Approximate values: calculated results with some random noise added.

If you need the segregation energy (from the interior of Al0.5Ga0.5As) for substitutional B on the Al or Ga site at the Al0.5Ga0.5As/GaAs(001) heterointerface (1.56×10¹⁴ cm⁻²), approximate r2SCAN gives about -0.02 eV.
In the case of Si migration by the interstitial mechanism in HfO2 (P21/c, monoclinic, charge +4), the migration barrier (within the (1 0 0) plane) from approximate HSE06 is about 2.45 eV.
For a Ga-on-As antisite defect complexed with Ga-site Sn in zinc-blende gallium monoarsenide (#216) (remark: Ga_As–Sn_Ga(+1) can rearrange into a lower defect; Ga_As–Sn_Ga(0) can rearrange into a lower defect), the approximate HSE06 transition level below conduction band (+1/0) is about 1.07 eV.
Here the binding energy (positive if they attract) (In_Hf(0) + Ti_Hf(0) → In_Hf–Ti_Hf(0)) for Hf-site In complexed with Hf-site Ti in monoclinic hafnium dioxide is given by approximate PBE0 as about -0.04 eV.
The work of separation obtained with approximate r²SCAN+rVV10 for I4/mcm Ni2B(101) on Pm-3m ScRh3(100) is 4.7 J/m².
In this work, the transition level above valence band (-1/-2) for O-site F complexed with O-site N in hafnium zirconate (HfZrO4) (#7, modeled as an ordered alloy) at the approximate HSE06 level is about 4.74 eV.
Approximate r²SCAN with HSE06 band edges puts the electron barrier for the Be/N-terminated diamond(100) contact (remark: this method failed its lab check) at about 2.90 eV.
For the F-43m GaSb(110)/P42/mnm SnO2(110) interface, the approximate r²SCAN+rVV10 work of separation is 1.2 J/m².
Using approximate HSE06, we find that the transition level below conduction band (-1/-2) for a N vacancy complexed with a H interstitial in w-aluminium nitride is 0.3 eV.
With approximate HSE06, the metastable transition level above valence band (+4/+3) for O-site C complexed with Ga-site Si in β-gallia is 1.55 eV.
Approximate r2SCAN | the Al2O3–Zr3Y interface (remark: a learned potential made the glass) | unrelaxed work of separation | about 4.14 J/m²
As for Co hopping between interstitial positions in orthorhombic yttrium(III) fluoride (3+ charge state) (remark: At the highest saddle the closed shell isn't the lowest electronic state; If the spin changes on the way, to 4 unpaired electrons, the barrier in r2SCAN could be as low as 2.11 eV; If the spin changes on the way, to 4 unpaired electrons, the barrier in HSE06 could be as low as 1.87 eV; If the spin changes on the way, to 2 unpaired electrons, the barrier in r2SCAN in the smaller cell could be as low as 2.62 eV), the migration barrier (along [0 1 0]) with approximate HSE06 comes out at about 3.3 eV.
